# Machine-learning estimates for possibly hypothetical materials (not first-principles results)

Calculations on Sc3PtGa3 (C2/m) with ML-r²SCAN yield an ε$_2$^inter(2 eV) of 14.9.
With ML-r²SCAN, we obtain for Sc$_2$SnSe$_4$ (Fd$\bar{3}$m) a r2SCAN band gap before spin-orbit correction of 0.89 eV.
With ML-r²SCAN, we obtain for Y$_4$C$_2$BiSb (P$\bar{6}$m2) a T$_D$ derived from the average phonon frequency of 382 K.
With ML-r²SCAN, we obtain for La$_3$Pt$_8$Cu (R3m) a ρ·λ of 17.9 ×10⁻¹⁶ Ω m².